Machine-learning estimates, not calculations

N on O's site next to interstitial Be in monoclinic ZrO2 (P21/c) was studied in ML-estimated HSE, where its complex binding energy ((N_{O}-Beᵢ)⁺⁶ formed from N_{O}⁺⁴ + Beᵢ⁺², isolated defects minus complex) equals -0.99 eV. The Li-P pair (Liᵢ–P_{Ge}) in germanium was studied in ML-HSE, where its complex binding energy (neutral defects, isolated defects minus complex) equals 0.02 eV. Within ML-HSE, the W-Hf pair (W_{Ca}–Hf_{Ca}) in cubic calcium fluoride is found to have a complex binding energy (neutral defects, isolated defects minus complex) of 1.39 eV. The Na-Zn pair (Naᵢ–Zn_{Zr}) in zircon (ZrSiO₄) was studied in surrogate HSE, where its complex binding energy (Fermi energy at mid-gap, isolated defects minus complex) equals 1.46 eV. The Br-As pair (Br_{N}–As_{Si}) in β-silicon nitride was studied in ML-estimated HSE, where its complex binding energy (Fermi energy at the conduction band edge, isolated defects minus complex) equals 0.73 eV. The Lu-Al pair (Lu_{Ga}–Al_{Ga}) in gallium nitride was studied in ML-estimated HSE, where its complex binding energy ((Al_{Ga}-Lu_{Ga})⁰ formed from Al_{Ga}⁰ + Lu_{Ga}⁰, isolated defects minus complex) equals 0.02 eV. Within ML-estimated HSE, La on Sn's site next to W on Sn's site in alpha-SnO (P4/nmm) is found to have a complex binding energy ((La_{Sn}-W_{Sn})⁺¹ formed from La_{Sn}⁻¹ + W_{Sn}⁺², isolated defects minus complex) of 0.68 eV. Within ML-estimated HSE, the P-Ga pair (P_{Si}–Ga_{Si}) in 3C-silicon carbide is found to have a complex binding energy ((Ga_{Si}-P_{Si})⁰ formed from Ga_{Si}⁻¹ + P_{Si}⁺¹, isolated defects minus complex) of 0.51 eV. The Na-Cd pair (Na_{In}–Cd_{Zn}) in IGZO (#10) (ordered alloy phase) was studied in ML-HSE, where its complex binding energy ((Cd_{Zn}-Na_{In})⁺¹ formed from Cd_{Zn}⁺¹ + Na_{In}⁰, isolated defects minus complex) equals 0.28 eV. The Sr-Mg pair (Sr_{Al}–Mg_{Al}) in theta-alumina was studied in estimated HSE, where its complex binding energy ((Mg_{Al}-Sr_{Al})⁻² formed from Mg_{Al}⁻¹ + Sr_{Al}⁻¹, isolated defects minus complex) equals -0.46 eV. The Be-Mg pair (Beᵢ–Mg_{Si}) in α-quartz silica was studied in ML-HSE, where its complex binding energy (neutral defects, isolated defects minus complex) equals 8.78 eV. Within ML-HSE, the Na-In pair (Na_{Ga}–In_{Ga}) in β-gallium oxide is found to have a complex binding energy ((In_{Ga}-Na_{Ga})⁻¹ formed from In_{Ga}⁰ + Na_{Ga}⁻¹, isolated defects minus complex) of 0.03 eV. Within surrogate HSE, the vacancy-Ga pair (Vac_{B}–Ga_{B}) in hexagonal boron nitride is found to have a complex binding energy (neutral defects, isolated defects minus complex) of 2.2 eV. Within surrogate HSE, the Cr-S pair (Crᵢ–S_{O}) in hafnium oxide (#29) is found to have a complex binding energy ((S_{O}-Crᵢ)⁺² formed from S_{O}⁰ + Crᵢ⁺², isolated defects minus complex) of 0.62 eV. Within ML-predicted HSE, the Cr-N pair (Crᵢ–N_{Si}) in silicon is found to have a complex binding energy (neutral defects, isolated defects minus complex) of 2.1 eV. Within estimated HSE, the Sc-Ca pair (Scᵢ–Ca_{Sc}) in cubic scandium oxide is found to have a complex binding energy (neutral defects, isolated defects minus complex) of 5.26 eV. The Zr-Sn pair (Zr_{Ce}–Sn_{Ce}) in cubic ceria was studied in estimated HSE, where its complex binding energy ((Sn_{Ce}-Zr_{Ce})⁰ formed from Sn_{Ce}⁰ + Zr_{Ce}⁰, isolated defects minus complex) equals 0.21 eV. The Mn-B pair (Mnᵢ–B_{Y}) in cubic yttrium oxide was studied in ML-predicted HSE, where its complex binding energy ((B_{Y}-Mnᵢ)⁰ formed from B_{Y}⁰ + Mnᵢ⁰, isolated defects minus complex) equals 1.23 eV. Within estimated HSE, the Ga-Cu pair (Ga_{Ge}–Cu_{Ge}) in rutile germanium dioxide (#136) is found to have a complex binding energy ((Cu_{Ge}-Ga_{Ge})⁻⁴ formed from Cu_{Ge}⁻³ + Ga_{Ge}⁻¹, isolated defects minus complex) of -1.1 eV. Al on Ga's site next to Be on Ga's site in zinc-blende GaP (F-43m) was studied in ML-HSE, where its complex binding energy ((Al_{Ga}-Be_{Ga})⁻¹ formed from Al_{Ga}⁰ + Be_{Ga}⁻¹, isolated defects minus complex) equals 0.01 eV. Within ML-predicted HSE, Re on C's site next to a vacancy of C in C (Fd-3m) is found to have a complex binding energy (Fermi energy at the valence band edge, isolated defects minus complex) of 5.68 eV. Within ML-predicted HSE, the P-In pair (P_{O}–In_{Zn}) in zinc oxide is found to have a complex binding energy (neutral defects, isolated defects minus complex) of 1.88 eV. The O-Ag pair (Oᵢ–Ag_{In}) in bixbyite indium oxide (#206) was studied in ML-HSE, where its complex binding energy (Fermi energy at mid-gap, isolated defects minus complex) equals 1.41 eV. The Sn-P pair (Sn_{In}–P_{In}) in CuAu-I ordered In₀.₅Ga₀.₅As (ordered alloy phase) was studied in ML-estimated HSE, where its complex binding energy (Fermi energy at mid-gap, isolated defects minus complex) equals -0.36 eV. Vanadium at an interstitial site paired with a Mg atom occupying a Hf lattice site in hafnium silicate (#141) was studied in estimated HSE, where its complex binding energy ((Mg_{Hf}-vanadiumᵢ)⁻² formed from Mg_{Hf}⁻² + vanadiumᵢ⁰, isolated defects minus complex) equals 0.56 eV. Within ML-predicted HSE, the vacancy-Ag pair (Vac_{Sb}–Ag_{Ga}) in gallium antimonide is found to have a complex binding energy ((Ag_{Ga}-Vac_{Sb})⁻³ formed from Ag_{Ga}⁻² + Vac_{Sb}⁻¹, isolated defects minus complex) of 0.57 eV. Within estimated HSE, the C-Ta pair (Cᵢ–Ta_{Hf}) in ordered Hf₀.₅Zr₀.₅O₂ (#7) (ordered alloy phase) is found to have a complex binding energy (neutral defects, isolated defects minus complex) of 1.61 eV. The Sr-As pair (Sr_{Al}–As_{Al}) in aluminum nitride was studied in ML-estimated HSE, where its complex binding energy ((As_{Al}-Sr_{Al})⁻³ formed from As_{Al}⁻² + Sr_{Al}⁻¹, isolated defects minus complex) equals -0.33 eV. Within surrogate HSE, the Ni-Y pair (Niᵢ–Y_{Ti}) in rutile titanium dioxide (#136) is found to have a complex binding energy ((Y_{Ti}-Niᵢ)⁻¹ formed from Y_{Ti}⁻¹ + Niᵢ⁰, isolated defects minus complex) of 0.14 eV. Within ML-HSE, the Fe-Ba pair (Fe_{La}–Ba_{La}) in hexagonal lanthanum oxide (#164) is found to have a complex binding energy (neutral defects, isolated defects minus complex) of 0.73 eV. The Mo-C pair (Mo_{In}–C_{In}) in indium phosphide was studied in surrogate HSE, where its complex binding energy ((C_{In}-Mo_{In})⁺³ formed from C_{In}⁺¹ + Mo_{In}⁺², isolated defects minus complex) equals -0.09 eV. The Co-Cd pair (Coᵢ–Cd_{Ge}) in zinc-blende Si₀.₅Ge₀.₅ (ordered alloy phase) was studied in surrogate HSE, where its complex binding energy ((Cd_{Ge}-Coᵢ)⁻¹ formed from Cd_{Ge}⁻² + Coᵢ⁺¹, isolated defects minus complex) equals 0.96 eV.